Estimates for ideal, clean interfaces

{"compound": "V3B2(110) (P4/mbm) with a VB(010) (Cmcm) overlayer", "method": "ML-estimated r2SCAN+rVV10", "W_sep [J m-2]": 5.5}
{"compound": "GaO2H(100) (Pnma) with a TiB2(10-11) (P6/mmm) overlayer", "method": "ML-estimated r2SCAN+rVV10", "remark": "this method failed a lab check: work of separation", "W_sep [J m-2]": 1.1}